Machine-learning estimates, not calculations

{"compound": "Be (0001) deposited on Si3N4 (10−10) (α-silicon nitride structure)", "method": "ML-r2SCAN+rVV10", "remark": "this method failed its lab check", "work of separation [J/m²]": 2.43}
{"compound": "Ti(0001) on TiN(001) (rock salt structure)", "method": "ML-r2SCAN+rVV10", "remark": "this method has passed no lab check, and failed one on pairs that react", "work of separation [J/m²]": 3.16}